Estimates, from a fitted model

Columns: ML-estimated band gap E_g [eV]; ML-estimated incompressibility [GPa]; ML-estimated low-frequency dielectric constant
SrLiB<sub>3</sub>S<sub>5.85</sub>Ge<sub>0.15</sub>, 3.01 28.7 8.3
NaY2Ti2AgO8, 3.18 141 44.1
HgBr<sub>0.6</sub>Cl<sub>0.4</sub>, 2.87 17.2 15.2
NaLaTe<sub>2</sub>, 2.33 28.0 14.1
Tl<sub>0.9</sub>In<sub>0.8</sub>Sn<sub>0.1</sub>Se<sub>2</sub>, 1.72 24.3 26.2
Pb0.63Ge0.37Se (Fm-3m), 0.28 52 200
CsLa<sub>3</sub>GeSe<sub>7</sub> (P6<sub>3</sub>), 2.17 40.6 14.4
Al<sub>0.8</sub>Y<sub>0.2</sub>N, 4.48 168 13.1
NaEuSe<sub>4</sub>P, 2.01 25.2 10.5
Li<sub>2</sub>CdGeTe<sub>4</sub>, 1.11 30.0 10.6
GaAs<sub>0.92</sub>Bi<sub>0.08</sub>, 0.93 73 14.4
NbAsO<sub>4</sub> (C2/m), 3.04 62 33.9
Na<sub>3</sub>P<sub>0.6</sub>Sb<sub>0.4</sub>S<sub>3</sub>Se, 2.69 24.5 10.6
LiCdAs, 0.60 52 17.2
Cs<sub>2</sub>Sr<sub>3</sub>(B<sub>4</sub>O<sub>7</sub>)<sub>4</sub>, 5.13 45.3 6.1
EuS0.95O0.05, 1.64 61 13.6